Zr$_4$Rh$_7$Si$_6$ (I4$_1$/amd) by ML-DFT (r2SCAN) → B$_0$ 208 GPa
Rb2UPt6 (Pm) by ML-r²SCAN+U → B$_0$ 92 GPa
Mo$_2$InN (P6$_3$/mmc) by ML-DFT (r2SCAN) → B$_0$ 190 GPa
EuGa$_2$Al$_2$ (I4/mmm) by ML-DFT (r2SCAN) → B$_0$ 67 GPa
NiCuSi$_2$ (Pmmn) by ML-DFT (r2SCAN) → B$_0$ 161 GPa
Mg2CdZn2Se5 (I-4m2) by ML-DFT (r2SCAN) → B$_0$ 55 GPa
CsSbS$_6$ (P2$_1$/c) by ML-r²SCAN+rVV10 → B$_0$ 14.9 GPa
Hf$_2$IrAu (P4/mmm) by ML-DFT (r2SCAN) → B$_0$ 182 GPa
Li$_2$MoP$_5$O$_{15}$ (P2$_1$/m) by ML-r²SCAN+U → B$_0$ 42.4 GPa
Cu2P7 (C2/m) by ML-DFT (r2SCAN) → B$_0$ 82 GPa
NaTiRhO4 (Cc) by ML-DFT-PBEsol → B$_0$ 127 GPa
NbAl$_2$C$_3$ (P6$_3$/mmc) by ML-r²SCAN+rVV10 → B$_0$ 222 GPa
Se$_2$As$_5$ (P$\bar{1}$) by ML-DFT (r2SCAN) → B$_0$ 14.0 GPa
La$_2$MgS$_4$ (I$\bar{4}$2d) by ML-r²SCAN+rVV10 → B$_0$ 71 GPa
RbTi6C4O4 (P21/m) by ML-DFT (r2SCAN) → B$_0$ 101 GPa
DyMoSi$_4$ (Pbam) by ML-DFT (r2SCAN) → B$_0$ 137 GPa